## GeZr3O8 (P1, No. 1)
ML-DFT-r2SCAN results
largest longitudinal piezoelectric voltage constant: 63 mV m/N

## PdMnF4 (Cmc2_1, No. 36)
ML-PBEsol+U results
largest longitudinal piezoelectric voltage constant: 114 mV m/N

## Si3P4 (P-43m, No. 215)
ML-r2SCAN+rVV10 and r2SCAN results
largest longitudinal piezoelectric voltage constant: 14 mV m/N

## Gd3Sb5O12 (I-43m, No. 217)
ML-DFT-r2SCAN results
largest longitudinal piezoelectric voltage constant: 21 mV m/N